Machine-learning estimates, not calculations

film of Ibam SiS₂ (010) on R-3m RbLuO₂ (0001) | estimated r2SCAN+rVV10 | separation work 0.19 J m-2